Machine-learning estimates, not calculations

rhombohedral Al2O3 (0001) with a hexagonal Ta2AlC (0001) overlayer | ML-r2SCAN+rVV10 (remark: this method failed a lab check: work of separation) | work per unit area to separate the interface into two free surfaces: 1.5 J m-2
GaSe (0001) [P6_3/mmc] with a trigonal Tm2O2S (0001) overlayer | ML-r2SCAN+rVV10 | work per unit area to separate the interface into two free surfaces: 0.4 J m-2
hexagonal Hf (10-11) with a δ-NbN (100) overlayer | ML-r2SCAN+rVV10 | work per unit area to separate the interface into two free surfaces: 3.9 J m-2
tetragonal MnAl (001) with a rock-salt ThP (100) overlayer | ML-r2SCAN+rVV10 | work per unit area to separate the interface into two free surfaces: 2.4 J m-2
fcc Al (111) with a tetragonal WSi2 (001) overlayer | ML-r2SCAN+rVV10 | work per unit area to separate the interface into two free surfaces: 2.4 J m-2
tetragonal Sn (101) with an AlB2-type YSi2 (10-10) overlayer | ML-r2SCAN+rVV10 | work per unit area to separate the interface into two free surfaces: 1.1 J m-2
Re (0001)/TiAl-terminated Ti3AlN (001) interface | ML-r2SCAN+rVV10 (remark: this method has passed no lab check, and failed one on pairs that react) | reversible work per unit area to separate the interface into two free surfaces: 4.2 J m-2
Mg (0001)/TaN-terminated ε-TaN-type TaN (0001) interface | ML-r2SCAN+rVV10 (remark: this method has passed no lab check, and failed one on pairs that react) | reversible work per unit area to separate the interface into two free surfaces: 2.8 J m-2
orthorhombic Ru2Si (100) with a fcc Ni (100) overlayer | ML-r2SCAN+rVV10 | work per unit area to separate the interface into two free surfaces: 4.4 J m-2
trigonal La2O2S (0001) with a cubic Sr3SnO (100) overlayer | ML-r2SCAN+rVV10 (remark: this method failed a lab check: work of separation) | work per unit area to separate the interface into two free surfaces: 0.8 J m-2
tetragonal K2MgH4 (001) with a cubic GaSb (100) overlayer | ML-r2SCAN+rVV10 | work per unit area to separate the interface into two free surfaces: 0.3 J m-2
P42/nmc Nb4O5(100) on Fm-3m YP(100) | ML-r2SCAN+rVV10 | work per unit area to separate the interface into two free surfaces: 2 J m-2